ML-DFT-r2SCAN gives H in Mo at 800 K a ΔG_seg (bulk → GB) of -0.81 eV.
ML-DFT-r2SCAN gives Au alloyed with H (T = 700 K) a ΔG_seg (bulk → GB) of -0.13 eV.
ML-DFT-r2SCAN predicts that Al alloyed with Sn (T = 850 K) has a ΔG_seg (bulk → GB) of -0.65 eV.
ML-DFT-r2SCAN predicts that Cu alloyed with S (T = 500 K) has a ΔG_seg (bulk → GB) of -1.00 eV.
ML-DFT-r2SCAN gives B in hcp Co at 800 K a ΔG_seg (bulk → GB) of -1.28 eV.
ML-DFT-r2SCAN predicts that Co alloyed with F (T = 400 K) has a ΔG_seg (bulk → GB) of -1.32 eV.
ML-DFT-r2SCAN predicts that Pd alloyed with Nb (T = 700 K) has a ΔG_seg (bulk → GB) of -0.08 eV.
ML-DFT-r2SCAN predicts that Cu alloyed with N (T = 700 K) has a ΔG_seg (bulk → GB) of -0.59 eV.
ML-DFT-r2SCAN predicts that Ni alloyed with C (T = 600 K) has a ΔG_seg (bulk → GB) of -0.81 eV.
ML-DFT-r2SCAN gives Ru in Pd at 700 K a ΔG_seg (bulk → GB) of -0.16 eV.
ML-DFT-r2SCAN predicts that Ni alloyed with Mg (T = 700 K) has a ΔG_seg (bulk → GB) of -0.56 eV.
ML-DFT-r2SCAN gives C in Pt at 650 K a ΔG_seg (bulk → GB) of -0.34 eV.
ML-DFT-r2SCAN gives Au alloyed with Sn (T = 800 K) a ΔG_seg (bulk → GB) of -0.32 eV.
ML-DFT-r2SCAN gives Cu alloyed with Hg (T = 650 K) a ΔG_seg (bulk → GB) of -0.52 eV.
ML-DFT-r2SCAN predicts that Cu alloyed with S (T = 750 K) has a ΔG_seg (bulk → GB) of -0.95 eV.
ML-DFT-r2SCAN predicts that Mo alloyed with Ir (T = 500 K) has a ΔG_seg (bulk → GB) of -1.30 eV.
ML-DFT-r2SCAN predicts that Re in Cu at 850 K has a ΔG_seg (bulk → GB) of -0.26 eV.
ML-DFT-r2SCAN predicts that Ba in Rh at 450 K has a ΔG_seg (bulk → GB) of -2.18 eV.
ML-DFT-r2SCAN gives Ta alloyed with Li (T = 600 K) a ΔG_seg (bulk → GB) of -0.89 eV.
ML-DFT-r2SCAN gives Rh alloyed with Tl (T = 750 K) a ΔG_seg (bulk → GB) of -0.79 eV.
ML-DFT-r2SCAN gives Ti alloyed with Tc (T = 500 K) a ΔG_seg (bulk → GB) of -0.44 eV.
ML-DFT-r2SCAN predicts that Ta alloyed with Bi (T = 650 K) has a ΔG_seg (bulk → GB) of -0.73 eV.
ML-DFT-r2SCAN predicts that Mo alloyed with Li (T = 400 K) has a ΔG_seg (bulk → GB) of -0.60 eV.
ML-DFT-r2SCAN gives Ag alloyed with Cr (T = 850 K) a ΔG_seg (bulk → GB) of -0.03 eV.